According to ML-r2SCAN+rVV10, In<sub>0.22</sub>Ge<sub>0.16</sub>Se<sub>0.62</sub> glass (remark: a learned potential made the glass) has a formation energy relative to the pure elements of -0.40 eV atom⁻¹. At the ML-r2SCAN+rVV10 level, Co(0001)/Li<sub>3</sub>PO<sub>4</sub>(110) (lithiophosphate type) (remark: this method failed a lab check) shows a W<sub>sep</sub> of 0.58 J/m².